Estimates for ideal, clean interfaces

crystal & method & remark & interfacial work of separation [J/m^2] \\
\hline
Ta$_{2}$GaC(0001) deposited on V$_{2}$Se$_{9}$(110) & ML-predicted r2SCAN+rVV10 & this method failed a lab check: work of separation & 3.2 \\
P4/mmm BaNb4O6(001) on Fd-3m LaMg2(100) & ML-predicted r2SCAN+rVV10 & - & 2.61 \\
P213 RhSi(111) on P-3m1 SnSe2(0001) & ML-predicted r2SCAN+rVV10 & this method failed a lab check: work of separation & 1.6 \\
LaRh$_{2}$(100) deposited on AgScSe$_{2}$(10$\bar{1}$4) & ML-predicted r2SCAN+rVV10 & this method failed a lab check: work of separation & 2.02 \\
TaB$_{2}$(0001) deposited on PtTe(0001) & ML-predicted r2SCAN+rVV10 & - & 2.31 \\
FePt(101) deposited on TiSb$_{2}$(112) & ML-predicted r2SCAN+rVV10 & - & 2.8 \\
Pm-3m PrMg(110) on P4/mbm Ta3B2(100) & ML-predicted r2SCAN+rVV10 & - & 3.02 \\
LuPd(110) deposited on KLaTe$_{2}$(01$\bar{1}$2) & ML-predicted r2SCAN+rVV10 & this method failed a lab check: work of separation & 0.93 \\
Pt$_{2}$Ge(11$\bar{2}$1) deposited on Pd$_{3}$Sn(111) & ML-predicted r2SCAN+rVV10 & - & 2.72 \\
Ce(111) on AlF3(01−12) (rhombohedral trifluoride structure) & ML-predicted r2SCAN+rVV10 & this method failed a lab check: a work of adhesion's change between two substrates & 1.08 \\
Pd$_{4}$Se(001) deposited on AlGaN$_{2}$(100) [wurtzite (11-20)] & ML-predicted r2SCAN+rVV10 & this method failed a lab check: work of separation & 2.61 \\
MgO(100) deposited on RbBr(100) & ML-predicted r2SCAN+rVV10 & - & 0.27 \\